Machine-learning estimates, not calculations

Compound  Symmetry  Case  Theory  Remark  Result
wurtzite GaN  P63mc  interstitial C atom and a single Sc atom replacing Ga on neighbouring sites  ML-predicted HSE06  -  binding energy (positive if they attract) (Fermi level at the valence band's top) 0.34 eV
Ga2O3  C2/m  migration of interstitial Pt, β-phase, charge +4  ML-predicted r2SCAN  -  migration barrier 1.5 eV
beta-Si3N4  -  Si on N's site next to Sn on Si's site  surrogate HSE06  -  energy gain upon Si_N(+2) + Sn_Si(0) + h⁺ → Si_N–Sn_Si(+3) 3.05 eV
Hf0.5Zr0.5O2 in hafnia's polar orthorhombic form, with Hf and Zr in alternate (001) planes  -  interstitial iron beside the oxygen vacancy  ML-predicted HSE06  -  fixed-charge binding energy for v_O(+1) + Fe_i(0) → v_O–Fe_i(+1) 1 eV
monoclinic ZrO2  -  interstitial O and a single Na atom replacing Zr side by side  ML-HSE06  -  fixed-charge binding energy (q = -5) -0.59 eV
α-Al2O3  -  vacancy of Al next to interstitial O  ML-HSE06  -  complex binding energy with E_F at mid-gap 0.81 eV
bixbyite In2O3  -  I on O's site next to S on O's site  ML-estimated HSE06  shallow levels aren't counted  +7/+5 charge-state transition energy above the VBM 0.37 eV
monoclinic HfO2  -  nearest-neighbor pair of titanium in place of one hafnium atom and a Ta_Hf substitution  ML-HSE06  shallow levels aren't counted  transition level above valence band (-1/-2) 5.28 eV
tetragonal SrTiO3  -  W atom occupying a Ti site beside a Mg atom occupying a Ti site  ML-estimated HSE06  -  Fermi-level-dependent binding energy at mid-gap 0.18 eV
diamond  -  Nb on C's site next to interstitial N  ML-HSE06  shallow levels aren't counted  0/-1 charge-state transition energy above the VBM 4.67 eV
germanium  -  Bi_Ge-Cu_i complex  surrogate HSE06  -  binding energy, neutral complex from neutral partners -0.04 eV
anatase TiO2  I41/amd  complex of As at a Ti site and Mo at a Ti site  estimated HSE06  -  binding energy of the +2 complex 0.03 eV
crystalline InGaZnO4, with Ga and Zn ordered in rows  -  O_i defect with a vacant In site as its nearest neighbour  ML-predicted HSE06  -  binding energy of the pair in charge state -1 2.13 eV
alpha-quartz SiO2  P3221  single Li interstitial as a nearest neighbour of a single Al atom replacing Si  estimated HSE06  -  association energy for Al_Si(-1) + Li_i(+1) → Al_Si–Li_i(0) 1.28 eV
rutile GeO2  P42/mnm  V_Ge vacancy paired with a missing Ge atom  ML-estimated HSE06  -  binding energy associated with v_Ge(-2) + v_Ge(-1) → v_Ge–v_Ge(-3) 1.31 eV
BN  F-43m  Be_B-Ni_i complex  ML-predicted HSE06  shallow levels aren't counted  transition level above valence band (+1/0) 1.8 eV
zinc-blende GaAs  -  extra, interstitial lithium atom beside barium on the gallium site  ML-HSE06  shallow levels aren't counted  thermodynamic +1/0 level above the valence band 0.1 eV
diamond cubic Si  Fd-3m  Al on Si's site next to interstitial Cl  estimated HSE06  -  binding energy with pair and constituents neutral 2.07 eV
wurtzite ZnO  -  1NN complex of the Lu_Zn substitutional defect with Ag on the Zn sublattice  ML-estimated HSE06  -  neutral-state association energy 1.95 eV
wurtzite AlN  P63mc  interstitial O atom next to a single Mn atom replacing Al  ML-predicted HSE06  -  equilibrium binding energy at mid-gap 0.54 eV
SiGe, ordered as zinc blende (the real alloy is random)  -  Ca replacing a Ge atom paired with Sb in place of one Ge atom  estimated HSE06  -  binding energy in the neutral charge state 1.19 eV
zinc-blende BAs  -  nearest-neighbour pair of a single S atom replacing As and an interstitial Cu atom  surrogate HSE06  shallow levels aren't counted  E(+2/0) − E_VBM 0.83 eV
Y2O3  Ia-3  Ti in interstitial configuration in charge state 0, bixbyite  ML-estimated HSE06  -  migration barrier 1.66 eV
rock-salt MgO  -  C on O's site next to La on Mg's site  ML-predicted HSE06  -  binding energy (positive if they attract) (C_O(-1) + La_Mg(+1) → C_O–La_Mg(0)) 0.89 eV
4H-SiC  -  Cr_i defect with Sn substituting for C as its nearest neighbour  estimated HSE06  -  binding energy (positive if they attract) (Sn_C(0) + Cr_i(-1) → Sn_C–Cr_i(-1)) 0.37 eV
zinc-blende AlAs  F-43m  Nb_Al-V_As complex  estimated HSE06  shallow levels aren't counted  -1/-2 thermodynamic level (from VBM) 2.01 eV
molybdenite (MoS2)  P63/mmc  Fe on Mo's site next to W on Mo's site  estimated HSE06  -  binding energy evaluated at the valence band's top -0.16 eV
SnO2  P42/mnm  vacancy-mediated S diffusion, rutile, on O's site, paired with a vacancy of O, charge 0  ML-estimated r2SCAN  -  migration enthalpy 3.11 eV
orthorhombic Si2N2O  -  aluminum substituting for silicon next to cadmium replacing a silicon atom  ML-estimated HSE06  -  energy released by the reaction Al_Si(-1) + Cd_Si(-1) → Al_Si–Cd_Si(-2) -0.4 eV
BeO  -  interstitially diffusing Se carrying total charge +2, wurtzite  ML-r2SCAN  -  migration barrier 2.02 eV
rhombohedral YOF  -  Hf_i, q = +4  ML-predicted r2SCAN  -  diffusion barrier 2.38 eV
bulk 2H-WS2  -  As_S-Mo_W pair  ML-HSE06  -  charge-conserving binding energy for As_S(-1) + Mo_W(0) → As_S–Mo_W(-1) -0.12 eV